Surrogate-model predictions

ML-estimated r²SCAN+rVV10 predicts that cubic TiN(100)/cubic LaMg(110) has an ideal work of separation (W<sub>sep</sub>) of 1.59 J/m².
ML-estimated r²SCAN+rVV10 gives cubic YSb(100)/TiO<sub>2</sub>(110) [P4<sub>2</sub>/mnm] (remark: this method failed a lab check: work of separation) an ideal work of separation (W<sub>sep</sub>) of 0.99 J/m².
ML-estimated r²SCAN+rVV10 predicts that cubic LaRu<sub>2</sub>(110)/C-type Dy<sub>2</sub>O<sub>3</sub>(110) (remark: this method failed a lab check: work of separation) has an ideal work of separation (W<sub>sep</sub>) of 2.07 J/m².
ML-estimated r²SCAN+rVV10 gives cubic Mo<sub>3</sub>Si(100)/cubic LaSn<sub>3</sub>(100) an ideal work of separation (W<sub>sep</sub>) of 3.47 J/m².